{"compound": "CaBiO3", "space_group": "R3, rhombohedral", "method": "ML-HSE06", "predicted band gap [eV]": 2.80}